# ML estimates for possibly hypothetical materials

When the NiTe2(0001)/PbSe(110) interface is calculated with ML-r²SCAN+rVV10 (remark: this method failed a lab check), the work of separation W_sep is 0.42 J m-2.

We ran ML-r²SCAN+rVV10 on the As(0001)/RbDyS2(0001) interface (remark: this method failed a lab check) and found that its work of separation W_sep is 0.25 J m-2.

We ran ML-r²SCAN+rVV10 on the SnSe(100) (Pnma)/RuAs2(101) interface (remark: this method failed a lab check) and found that its work of separation W_sep is 1.00 J m-2.

We ran ML-r²SCAN+rVV10 on the SrMg(111)/BaGeO3(001) interface (remark: this method failed a lab check) and found that its work of separation W_sep is 0.80 J m-2.

We ran ML-r²SCAN+rVV10 on the Ta5Si3(101)/Ta2O5(110) interface (remark: this method failed a lab check) and found that its work of separation W_sep is 2.24 J m-2.

We ran ML-r²SCAN+rVV10 on the PbF2(111)/K2Te(111) interface (remark: this method failed a lab check) and found that its work of separation W_sep is 0.40 J m-2.

We ran ML-r²SCAN+rVV10 on the La2SiO5(010)/CaF2(110) interface (remark: this method failed a lab check) and found that its work of separation W_sep is 0.96 J m-2.

When the PbS(100)/Bi2Te3(0001) interface is calculated with ML-r²SCAN+rVV10 (remark: this method failed a lab check), the work of separation W_sep is 0.37 J m-2.

When P-3m1 CaCd2As2(0001) on P21/c LaTaO4(100) is calculated with ML-r²SCAN+rVV10 (remark: this method failed a lab check), the work of separation W_sep is 0.77 J m-2.

We ran ML-r²SCAN+rVV10 on the Ag(110)/InGaO3(11-20) interface (remark: this method failed a lab check) and found that its work of separation W_sep is 1.23 J m-2.

When the Er(0001)/RuSi(110) interface is calculated with ML-r²SCAN+rVV10 (remark: this method failed a lab check), the work of separation W_sep is 3.93 J m-2.

When Cmcm InVO4(001) on P63/mmc Zr(0001) is calculated with ML-r²SCAN+rVV10 (remark: this method failed a lab check), the work of separation W_sep is 3.84 J m-2.

We ran ML-r²SCAN+rVV10 on the AgScO2(0001)/PbI2(0001) [4H polytype] interface (remark: this method failed a lab check) and found that its work of separation W_sep is 0.63 J m-2.

When P212121 ZnO2H2(101) on Fm-3m K2S(110) is calculated with ML-r²SCAN+rVV10 (remark: this method failed a lab check), the work of separation W_sep is 0.89 J m-2.

When the ZrMo2O8(001)/SrSi6N8(010) interface is calculated with ML-r²SCAN+rVV10 (remark: this method failed a lab check), the work of separation W_sep is 2.05 J m-2.

We ran ML-r²SCAN+rVV10 on Im-3m Mo(110) on F-43m GaP(100) (remark: this method failed a lab check) and found that its work of separation W_sep is 3.37 J m-2.

When the KI(100)/Gd2O3(110) interface is calculated with ML-r²SCAN+rVV10 (remark: this method failed a lab check), the work of separation W_sep is 0.46 J m-2.

When Im-3m Nb(110) on Pm-3m PbTiO3(100) is calculated with ML-r²SCAN+rVV10 (remark: this method failed a lab check), the work of separation W_sep is 2.70 J m-2.

When the Rh2P(111)/MgSb2O6(101) interface is calculated with ML-r²SCAN+rVV10 (remark: this method failed a lab check), the work of separation W_sep is 1.38 J m-2.

When the Ba3SiO5(112)/CuGaS2(103) interface is calculated with ML-r²SCAN+rVV10 (remark: this method failed a lab check), the work of separation W_sep is 0.98 J m-2.

When the Ir2P(100)/CuS2(100) interface is calculated with ML-r²SCAN+rVV10 (remark: this method failed a lab check), the work of separation W_sep is 3.13 J m-2.

When I-42d CuAlSe2(110) on Fd-3m C(111) is calculated with ML-r²SCAN+rVV10 (remark: this method failed a lab check), the work of separation W_sep is 2.54 J m-2.

When the Sn(101)/AlF3(10-11) interface is calculated with ML-r²SCAN+rVV10 (remark: this method failed a lab check), the work of separation W_sep is 0.31 J m-2.

We ran ML-r²SCAN+rVV10 on the Co2Si(001)/BaO2(001) interface (remark: this method failed a lab check) and found that its work of separation W_sep is 2.61 J m-2.